Estimated by a model fitted to DFT

1. gallium mononitride (GaN), (Mn_Ga + Kᵢ) complex: ML-estimated HSE06 (remark: shallow levels aren't counted) (2+/1+) double donor level above the valence band 0.41 eV